According to ML-G0W0 with spin-orbit coupling, rhombohedral gadolinium zirconate (Gd2Zr2O7) (space group R-3m) has a predicted bandgap energy of 5.1 eV.
At the ML-G0W0 with spin-orbit coupling level, Sr8W7SN16O8 (space group Cmc21) shows a predicted bandgap energy of 2.4 eV.
At the ML-HSE06 level, tetragonal K2NbSCl5 (space group I4mm) shows a predicted bandgap energy of 2.8 eV.
According to ML-HSE06, tetragonal Rb2BaPa2O7 (space group I4/mmm) has a predicted bandgap energy of 5.0 eV.
At the ML-HSE06 level, triclinic C16H24Mn2Cl2O10 (space group P-1) shows a predicted bandgap energy of 4.6 eV.
At the ML-HSE06 level, tetragonal CoPd4Al5 (space group P4/mmm) shows a predicted bandgap energy of 0.0 eV.
At the ML-HSE06 level, tetragonal PdPt5 (space group P4/mmm) shows a predicted bandgap energy of 0.0 eV.
At the ML-HSE06 level, orthorhombic AsVSe3 (space group Ama2) shows a predicted bandgap energy of 1.0 eV.
At the ML-HSE06 level, trigonal MgZnMnF6 (space group P-31c) shows a predicted bandgap energy of 5.3 eV.
According to ML-DD-RSH-CAM with spin-orbit coupling, monoclinic MgCa3O4 (space group Cm) has a predicted bandgap energy of 6.7 eV.
According to ML-DD-RSH-CAM with spin-orbit coupling, monoclinic Tl2MgF8 (space group C2/m) has a predicted bandgap energy of 7.3 eV.
At the ML-HSE06 with spin-orbit coupling level, tetragonal K2HgTiTe4 (space group I-42m) shows a predicted bandgap energy of 1.3 eV.
At the ML-HSE06 level, triclinic C9H14N4O (space group P-1) shows a predicted bandgap energy of 4.6 eV.
According to ML-DD-r²SCANH with spin-orbit coupling, monoclinic CsNaUTeO7 (space group P21/c) has a predicted bandgap energy of 5.3 eV.
At the ML-HSE06 level, orthorhombic MgZnTe2 (space group Pna21) shows a predicted bandgap energy of 2.9 eV.
According to ML-HSE06, orthorhombic CsBa2UO5 (space group Immm) has a predicted bandgap energy of 3.5 eV.
According to ML-HSE06, rhombohedral Ba4LaBiTa2O12 (space group R3) has a predicted bandgap energy of 4.3 eV.
At the ML-HSE06 level, rhombohedral ZrHSeCl (space group R3m) shows a predicted bandgap energy of 2.6 eV.
At the ML-DD-RSH-CAM with spin-orbit coupling level, rhombohedral Cu2HfTeO6 (space group R3) shows a predicted bandgap energy of 2.9 eV.
At the ML-HSE06 level, HfThMg2As2N2 (space group P3m1) shows a predicted bandgap energy of 0.6 eV.
At the ML-HSE06 level, orthorhombic Zn2Ge3O8 (space group Pmn21) shows a predicted bandgap energy of 3.9 eV.
At the ML-HSE06 level, Al6Cu2AgPd6 (space group F-43m) shows a predicted bandgap energy of 0.0 eV.
According to ML-HSE06, orthorhombic K4Al4In6Sb5As7 (space group P212121) has a predicted bandgap energy of 1.2 eV.
At the ML-HSE06 level, orthorhombic La2SnO2Se3 (space group Pnma) shows a predicted bandgap energy of 2.0 eV.